Compound; Symmetry; System; Method; Remark; Charge-state transition level (+/0) referenced to the VBM [eV]
Gd2O2S; P-3m1; O monovacancy; ML-r²SCAN with HSE06 band edges; further charges may be stable; 2.91
ZnSnO3; R-3; N on O's site; ML-r²SCAN with HSE06 band edges; further charges may be stable; 1.09